Calculated results with some random noise added

wurtzite gallium nitride (space group P6$_{3}$mc), complex formed by a Be-on-Ga substitution and F in an interstitial position (Be$_{\mathrm{Ga}}$–F$_{\mathrm{i}}$) by approximate HSE06 (remark: Be_Ga–F_i(+1) can rearrange into a lower defect; Be_Ga–F_i can rearrange into a lower defect; F_i can rearrange into a lower defect) → binding energy E$_{b}$ (positive if bound) for (Be$_{\mathrm{Ga}}$-F$_{\mathrm{i}}$)$^{1+}$ formed from Be$_{\mathrm{Ga}}^{0}$ + F$_{\mathrm{i}}^{1+}$ 1.36 eV
4H-silicon carbide, complex formed by a Si antisite on the C site and a native C interstitial (Si$_{\mathrm{C}}$–C$_{\mathrm{i}}$) by approximate HSE06 (remark: Si_C–C_i(+2) has rearranged away from the named sites) → binding energy E$_{b}$ (positive if bound) for (Si$_{\mathrm{C}}$-C$_{\mathrm{i}}$)$^{2+}$ formed from Si$_{\mathrm{C}}^{0}$ + C$_{\mathrm{i}}^{2+}$ 3.62 eV
α-Al2O3 (space group R-3c), N on O's site next to a vacancy of Al by approximate HSE06 (remark: N_O–v_Al can rearrange into a lower defect; v_Al can rearrange into a lower defect) → binding energy E$_{b}$ (positive if bound) for (N$_{\mathrm{O}}$-V$_{\mathrm{Al}}$)$^{0}$ formed from N$_{\mathrm{O}}^{0}$ + V$_{\mathrm{Al}}^{0}$ 3.85 eV
cubic scandium oxide, complex formed by a Zr-on-Sc substitution and a Zr-on-Sc substitution (Zr$_{\mathrm{Sc}}$–Zr$_{\mathrm{Sc}}$) by approximate HSE06 → binding energy E$_{b}$ (positive if bound) for (Zr$_{\mathrm{Sc}}$-Zr$_{\mathrm{Sc}}$)$^{2+}$ formed from Zr$_{\mathrm{Sc}}^{1+}$ + Zr$_{\mathrm{Sc}}^{1+}$ -0.65 eV